Estimates for ideal, clean interfaces

Q: What does ML-predicted r2SCAN+rVV10 give for PaAs(100) on a Co2AlSi2(01-11) substrate?
A: The work of separation (WoS) is 2.28 J m⁻².

Q: What does ML-predicted r2SCAN+rVV10 give for Fd-3m ScNi2(100) on Fm-3m Al(111)?
A: The work of separation (WoS) is 3.83 J m⁻².

Task: estimate the ML-predicted r2SCAN+rVV10 result for calcium chromate (100) on a cesium tellurium chloride (111) substrate.
Answer: work of separation (WoS) 0.37 J m⁻²

Task: estimate the ML-predicted r2SCAN+rVV10 result for platinum monogermanide (101) on a SrAgP(10-12) substrate (remark: this method failed a lab check: work of separation).
Answer: work of separation (WoS) 1.76 J m⁻²

Q: What does ML-predicted r2SCAN+rVV10 give for scandium oxide (100) on an Ag2BaSnS4(001) substrate?
A: The work of separation (WoS) is 1.13 J m⁻².

Task: estimate the ML-predicted r2SCAN+rVV10 result for tantalum iridium telluride (001) on a Bi2GeTe4(0001) substrate (remark: this method failed a lab check: work of separation).
Answer: work of separation (WoS) 0.26 J m⁻²

Q: What does ML-predicted r2SCAN+rVV10 give for P63/mmc PdTe(10-10) on Cmcm CaAg(010)?
A: The work of separation (WoS) is 1.74 J m⁻².

Task: estimate the ML-predicted r2SCAN+rVV10 result for tungsten carbide (11-20) on a V3B4(001) substrate.
Answer: work of separation (WoS) 5.63 J m⁻²

Task: estimate the ML-predicted r2SCAN+rVV10 result for titanium monoboride (210) on an YZn(110) substrate.
Answer: work of separation (WoS) 2.74 J m⁻²

Q: What does ML-predicted r2SCAN+rVV10 give for P4/mmm MnPd(101) on P-3m1 La2O2Se(01-11) (remark: this method failed a lab check: work of separation)?
A: The work of separation (WoS) is 1.25 J m⁻².

Task: estimate the ML-predicted r2SCAN+rVV10 result for PtCoO2(01-12) on a tantalum hemicarbide (0001) substrate.
Answer: work of separation (WoS) 4.45 J m⁻²

Q: What does ML-predicted r2SCAN+rVV10 give for lead(100) on a germanium monosulfide (001) substrate (remark: this method failed a lab check: work of separation)?
A: The work of separation (WoS) is 0.44 J m⁻².

Task: estimate the ML-predicted r2SCAN+rVV10 result for Os(0001) on Ti-ended Ti5Si3(0001) (Mn5Si3 structure) (remark: this method has passed no lab check, and failed one on pairs that react).
Answer: interfacial cleavage energy 4.37 J m⁻²

Task: estimate the ML-predicted r2SCAN+rVV10 result for the zinc(0001)/barium sulfate (100) interface (remark: this method failed a lab check: a work of adhesion's change between two substrates).
Answer: interfacial cleavage energy 0.33 J m⁻²

Task: estimate the ML-predicted r2SCAN+rVV10 result for platinum tetrafluoride (010) on a tetragonal barium titanate (100) substrate.
Answer: work of separation (WoS) 1.52 J m⁻²

Q: What does ML-predicted r2SCAN+rVV10 give for Fm-3m Cu(111) on Fm-3m Co2FeAl(100)?
A: The work of separation (WoS) is 3.53 J m⁻².